Machine-learning estimates, not calculations

crystal, method, remark, interface separation energy [J/m^2]
tetragonal VNi3(101)/cubic YP(100), estimated r²SCAN+rVV10, -, 2.93
P-3m1 BaMg2P2(0001) on I4/mmm Bi2O2Se(101), estimated r²SCAN+rVV10, -, 1.09
fcc Ni(111)/orthorhombic MgB4(100), estimated r²SCAN+rVV10, this method failed a lab check: work of separation, 2.64
Fm-3m ZrB12(100) on P4132 Nb3Al2C(100), estimated r²SCAN+rVV10, -, 4.64
orthorhombic Bi2GeO5(110)/hexagonal GaN(11-20), estimated r²SCAN+rVV10, -, 0.9
cubic SrMg(111)/orthorhombic W2C(101), estimated r²SCAN+rVV10, -, 2.89
β-Mo2N(100)/MAX-phase Zr2InN(0001), estimated r²SCAN+rVV10, -, 4.66
C40 NbGe2(10-10)/monoclinic CuAl(001), estimated r²SCAN+rVV10, -, 2.76